Estimates for ideal, clean interfaces

- orthorhombic LaRh(001)/monoclinic ZrTe3(001) interface: estimated r2SCAN+rVV10 work of separation 1.59 J/m²
- hexagonal Re(0001)/cubic BeSe(111)A interface: estimated r2SCAN+rVV10 (remark: this method failed a lab check: work of separation) work of separation 1.96 J/m²
- tetragonal Sr4P2O(001)/rhombohedral MgCO3(10-14) interface: estimated r2SCAN+rVV10 work of separation 0.64 J/m²
- monoclinic Pd7Se2(001)/rhombohedral NaHoS2(10-14) interface: estimated r2SCAN+rVV10 (remark: this method failed a lab check: work of separation) work of separation 1.18 J/m²
- Fm-3m NdS(100) on Cmcm YGe(111): estimated r2SCAN+rVV10 work of separation 1.12 J/m²
- antiperovskite K3OI(110)/hexagonal MgTe(11-20) interface: estimated r2SCAN+rVV10 work of separation 0.2 J/m²
- cubic YZn(100)/rhombohedral RbTmS2(10-14) interface: estimated r2SCAN+rVV10 (remark: this method failed a lab check: work of separation) work of separation 1.48 J/m²
- Pm-3n V3Ge(110) on F-43m VFeSb(110): estimated r2SCAN+rVV10 (remark: this method failed a lab check: work of separation) work of separation 4.06 J/m²
- Mn5Si3-type Y5Si3(0001)/hexagonal MoSe2(0001) interface: estimated r2SCAN+rVV10 (remark: this method failed a lab check: work of separation) work of separation 1.14 J/m²
- body-centered tetragonal In(001)/cubic AgSbF6(100) interface: estimated r2SCAN+rVV10 (remark: this method failed a lab check: work of separation) work of separation 1.04 J/m²
- cubic CoGa(110)/fcc Pt(111) interface: estimated r2SCAN+rVV10 work of separation 3.87 J/m²
- rhombohedral Pt3Te4(0001)/hexagonal ZrB2(0001) interface: estimated r2SCAN+rVV10 work of separation 2.47 J/m²